ML-DFT-r2SCAN predicts that the (0001) surface of Mg2Ta5C6 (R-3m) has an electron work function of 3.9 eV.

ML-DFT-r2SCAN gives V4Mn3Ir (P4/mmm) a predicted bandgap of 0.0 eV.

ML-r²SCAN+rVV10 predicts that Zn (0001)/Pb-terminated tetragonal perovskite-structured PbTiO3 (100) (remark: this method failed a lab check) has a separation work of 0.6 J/m².

ML-r²SCAN+rVV10 predicts that Ba2Ge5N8 (Cc) has a modulus of rigidity (G) of 75 GPa.

ML-DFT-r2SCAN predicts that amorphous 57.1SnO2·14.3In2O3·28.6HfO2 (remark: a learned potential made the glass) has a low-frequency dielectric constant of 16.

ML-DFT-HSE06 predicts that a (11-20) slab of V2La2K4S5O17 (R-3c) (from the bulk band edges) has an E_vac − E_VBM of 4.3 eV.

ML-r²SCAN on a learned potential's paths predicts that Mg diffusing interstitially in chalcopyrite SnMgP2 (ion charge: 2, path: the easiest) has a migration energy ΔEm of 0.8 eV.

ML-DFT-r2SCAN gives RhFe2Al36 (Im-3) a K0 of 95 GPa.

ML-r²SCAN+rVV10 gives Cu3AlBe2P2Se10 (P2_1) a predicted bandgap of 1.4 eV.

ML-DFT-r2SCAN predicts that Ir7FeV2Ta3Li3 (Cm) has a plasma energy ħω_p of 2.6 eV.

ML-r²SCAN with HSE06 band edges predicts that a substitutional Si impurity at the Al site (Si_{Al}) in chalcopyrite AlGaN2 (remark: further charges may be stable) has an E(+1/0) - E_VBM of 4.2 eV.

ML-DFT-r2SCAN predicts that AlMn3Au (P6_3mc) has a plasma energy ħω_p of 2.6 eV.

ML-DFT-HSE06 predicts that W on Ta's site in Ta2Pd3Se8 (Pbam) (remark: further charges may be stable) has an E(+1/0) - E_VBM of 1.0 eV.

ML-r²SCAN+rVV10 with HSE06 band edges gives tetragonal MoO2 (100)/rhombohedral La4Ti3O12 (01-12) (remark: this method failed a lab check) an electron barrier height of 2.2 eV.

ML-r²SCAN+rVV10 with HSE06 band edges gives tetragonal SrHCl (001)/cubic Sc2O3 (100) a valence band offset of SrHCl with respect to Sc2O3 of 0.7 eV.

ML-DFT-r2SCAN gives Rh as a dilute alloying solute in Au a solution energy relative to the elemental solute of 0.5 eV.